Machine-learning estimates (not first-principles results)

## K2Cs4Ge2O7 in P21/c, No. 14
ML-r2SCAN meta-GGA results
rigidity modulus: 14.5 GPa

## V3Pt in contact with O-terminated diamond(001)
ML-r²SCAN with HSE06 band edges results
remark: this method failed a lab check
n-type SBH: 2.89 eV

## β-AlGaO3/β-Al1.5Ga0.5O3 on β-Al0.5Ga1.5O3(001)
an ML model of a dielectric-dependent hybrid + spin-orbit coupling results
remark: this method failed a lab check
valence-band offset (β-AlGaO3 minus β-Al1.5Ga0.5O3): 0.17 eV

## GeHf2O6 in C2/c, No. 15, (11-1) slab
ML-r2SCAN meta-GGA results
ionization potential: 7.58 eV

## tetragonal MgBa2Si2O7, Li_Mg
ML-r²SCAN with HSE06 band edges results
remark: further charges may be stable
(-/0) defect level above the top of the valence band: 1.78 eV

## iron-niobium-phosphorus metallic glass (61 at.% Fe, 15 at.% Nb and 24 at.% P)
ML-r2SCAN meta-GGA results
remark: a learned potential made the glass; the modulus is about 15% above a fully relaxed glass's
Young's modulus E: 152 GPa

## Ta2Ni3Cu in P4/nmm, (112) surface
ML-BEEF-vdW, on RPBE's structures results
E_ads(Cl) from BEEF-vdW: -2.12 eV

## ZnNdAsO in P-1, No. 2
ML-r2SCAN meta-GGA results
K0: 81 GPa

## Tl3Sc9MgHf4B21 in P-6m2, No. 187
ML-r2SCAN meta-GGA results
estimated band gap: 0.00 eV

## C12H9ClN4Pt in C2/c, No. 15, (110) slab, from the bulk band edges
ML-HSE06 hybrid DFT results
ionization potential: 6.32 eV

## PtRuAg8H24 in Cmm2, (100) surface
ML-r²SCAN+rVV10 results
ionization potential: 5.40 eV

## iron-manganese-tungsten-boron metallic glass (47 at.% Fe, 9 at.% Mn, 7 at.% W and 37 at.% B)
ML-r2SCAN meta-GGA results
remark: a learned potential made the glass; the modulus is about 15% above a fully relaxed glass's
Young's modulus E: 219 GPa

## CaGe7Bi14Pd18 in Fm-3m, No. 225
ML-r2SCAN meta-GGA results
estimated band gap: 0.00 eV

## AlZn3PS3 in R3m, No. 160
ML-HSE06 hybrid DFT results
E_form: -0.91 eV per atom

## Pt, dilute solid solution of palladium
ML-r2SCAN meta-GGA results
solution energy relative to the elemental solute: -0.21 eV

## Mn3SiSe5 in P2221, No. 17
ML-r²SCAN and r²SCAN+rVV10 results
ion-clamped dielectric constant: 6.95

## PtHf on amorphous ZrO2
ML-r2SCAN meta-GGA results
remark: a learned potential made the glass
unrelaxed W_sep: 3.76 J m⁻²

## InIr in contact with ZnO(000-1)
ML-r²SCAN with HSE06 band edges results
remark: this method failed a lab check
n-type SBH: 0.44 eV

## amorphous Nb0.7Al0.3O2.2/GaAs
ML-r²SCAN with hybrid band edges results
remark: a learned potential made the glass; this method failed a lab check
electron injection barrier: 0.83 eV

## amorphous titanium-tellurium-selenium (15 at.% Ti, 13 at.% Te and 72 at.% Se)
ML-r²SCAN+rVV10 results
remark: a learned potential made the glass
mass density (ρ): 4.51 g/cm³

## NdS2(011)/Cu2ZnSnSe4(100) heterointerface
ML-r²SCAN+rVV10 with HSE06 band edges results
remark: 4f levels left out
valence-band offset (NdS2 minus Cu2ZnSnSe4): -0.10 eV

## RhPrBa3O6 in R-3c, No. 167
ML-r2SCAN meta-GGA results
remark: without LO-TO splitting
maximum zone-center phonon frequency (no LO-TO splitting): 528 cm^-1

## Zn3Tl4Hf2Cs12O15 in P-3m1, No. 164, V_O^0, O-rich
ML-r2SCAN meta-GGA results
defect formation energy: 4.23 eV

## Na3BiSc2Te6 in C2/m
ML-r2SCAN meta-GGA results
electron band mass: 1.20 m_0